Machine-learning estimates, not calculations

Within ML-estimated r²SCAN+rVV10, an orthorhombic NbB (010)/tetragonal Bi$_{2}$O$_{2}$Te (101) stack (remark: this method failed a lab check: work of separation) is found to have a work of separation of 2.84 J/m².
Within ML-estimated r²SCAN+rVV10, Fm-3m LaH2(111) on P4/mmm Ba2Nb5O9(001) is found to have a work of separation of 1.36 J/m².
Fm-3m Xe(110) on Fd-3m Ca2Nb2O7(110) was studied in ML-estimated r²SCAN+rVV10, where its work of separation equals 0.16 J/m².
Within ML-estimated r²SCAN+rVV10, I4/mmm SrGa4(112) on Fm-3m Ir(110) is found to have a work of separation of 3.76 J/m².
a rhombohedral BaTiF$_{6}$ (11$\bar{2}$0)/orthorhombic Al$_{4}$CO$_{4}$ (010) stack was studied in ML-estimated r²SCAN+rVV10, where its work of separation equals 0.74 J/m².
Within ML-estimated r²SCAN+rVV10, a cubic Mo (110)/orthorhombic BaBr$_{2}$ (001) stack (remark: this method failed a lab check: work of separation) is found to have a work of separation of 0.77 J/m².
Rh (111) on an YB-terminated YB$_{2}$ (11$\bar{2}$1) substrate was studied in ML-estimated r²SCAN+rVV10 (remark: this method has passed no lab check, and failed one on pairs that react), where its work of separation equals 4.77 J/m².
Within ML-estimated r²SCAN+rVV10, a monoclinic Nb$_{2}$Se (100)/cubic BAs (110) stack (remark: this method failed a lab check: work of separation) is found to have a work of separation of 1.84 J/m².
Within ML-estimated r²SCAN+rVV10, an orthorhombic Si$_{2}$CN$_{4}$ (100)/orthorhombic Ca$_{2}$SiO$_{4}$ (100) stack is found to have a work of separation of 1.19 J/m².
an orthorhombic TiSi (110)/orthorhombic LiB$_{3}$O$_{5}$ (100) stack was studied in ML-estimated r²SCAN+rVV10 (remark: this method failed a lab check: work of separation), where its work of separation equals 1.05 J/m².
a trigonal ZrTe$_{2}$ (0001)/orthorhombic RuP$_{2}$ (001) stack was studied in ML-estimated r²SCAN+rVV10 (remark: this method failed a lab check: work of separation), where its work of separation equals 0.82 J/m².
Within ML-estimated r²SCAN+rVV10, a tetragonal NbP (103)/tetragonal TeO$_{2}$ (110) stack (remark: this method failed a lab check: work of separation) is found to have a work of separation of 0.95 J/m².